Surrogate-model predictions:

- Cu2CdSiTe2S2 (space group Fmm2), In on Cd's site: ML-DD-RSH-CAM (remark: further charges may be stable) transition level above valence band (0/-1) 1.0 eV
- YVCo2Sb2 (space group Pmn21), Al on Co's site: ML-HSE06 hybrid DFT (remark: further charges may be stable) transition level above valence band (0/-1) 0.7 eV
- Br3 Li6 N1 (space group Ibca, #73), substitutional scandium impurity at the lithium site: ML-DD-RSH-CAM (remark: further charges may be stable) transition level above valence band (0/-1) 4.6 eV
- Cu2 Ge1 Hg1 S4 (space group I-42m, #121), vacancy on the copper sublattice: ML-HSE06 hybrid DFT (remark: further charges may be stable) transition level above valence band (0/-1) 0.0 eV
- ordered AgInSe0.5S1.5 (space group C2, #5), substitutional nickel impurity at the indium site: ML-HSE06 hybrid DFT (remark: further charges may be stable) transition level above valence band (0/-1) 0.3 eV
- Ga3 Se8 Zn1 (space group Aem2, #39), vacancy on the gallium sublattice: ML-HSE06 hybrid DFT (remark: further charges may be stable) transition level above valence band (0/-1) 0.6 eV
- Hf3 N2 O3 (space group Cm, #8), substitutional niobium impurity at the hafnium site: ML-HSE06 hybrid DFT (remark: further charges may be stable) transition level above valence band (0/-1) 3.5 eV
- Ga1 N1 O2 Zn2 (space group Cmc21, #36), substitutional tin impurity at the gallium site: ML-HSE06 hybrid DFT (remark: further charges may be stable) transition level above valence band (0/-1) 2.9 eV